Pm-3n Nb3Pt(111) on P-3m1 HfS2(0001) / ML-r²SCAN+rVV10 with HSE06 band edges (remark: this method failed a lab check) / Schottky barrier height for electrons: 0.26 eV